Estimates from a network trained on simulations for known or invented materials.

yttrium tin tantalum oxide (YSnTaO6) (R-3c, #167)
functional: ML-r²SCANh
remark: without LO-TO splitting
top zone-centre optical mode: 785 cm^-1

Sr2Cd2As3 (C2/m)
functional: ML-DFT-r2SCAN
remark: without LO-TO splitting
top zone-centre optical mode: 217 cm^-1